Learned estimates of DFT results for real and hypothetical materials (not first-principles results)

When a (011̄)-oriented Cs₂V₂CrAs₉ surface (space group P1) is calculated with ML-RPBE, the DFT-RPBE adsorption energy E_ads of H is 0.22 eV.